We used a machine-learned model to estimate what the named method would give for every value below; these are not calculations or measurements. Some random noise has been added.

We consider an extra nitrogen atom between lattice sites located at the Si(110)/NiGe (MnP type) boundary (remark: an idealized interface), for which the ML-estimated DFT (r2SCAN) bulk-to-interface transfer energy (dopant energy at the best interface site minus that in the semiconductor) is about -1.56 eV.
Going by ML-estimated DFT (r2SCAN), the bulk-to-interface segregation energy for an interstitial sulfur atom where TiO2 meets Ge(001) (remark: an idealized interface; a learned potential made the glass) should be about -0.9 eV.
Evaluating the binding energy Eb for neutral pair from neutral constituents (positive = bound) for a lithium-on-germanium substitution neighboring scandium at an interstitial site in zinc-blende Si₀.₅Ge₀.₅ (atomically ordered alloy) with ML-estimated hybrid DFT (HSE06) gives 3.36 eV.
The value we adopt for the ML-estimated hybrid DFT (HSE06) pair binding energy of gallium substituting for Mo as a nearest neighbour of an added iron atom on top of the layer in 1L-MoS2 (remark: all defects neutral) is about 3.37 eV.
Using ML-estimated hybrid DFT (HSE06), we find that the incremental interstitial binding energy for the Mo_i defect trapped by the N2V cluster in α-Ge (remark: all defects neutral) is 3.74 eV.
For the Pt(001)/tetragonal zirconia-structured ZrO2(001) boundary decorated with 1.5e14 atoms/cm² of oxygen (remark: not checked against measurements), the relaxed separation work at the ML-estimated DFT (r2SCAN) level of theory is 1.2 J m-2.
